Estimated by a model fitted to DFT

Formula  Case  Theory  Remark  Thermodynamic +5/+4 level above the valence band [eV]
monoclinic HfO2  complex of a N atom occupying an O site and Sc substituting for Hf  ML-predicted HSE06  shallow levels aren't counted  0.36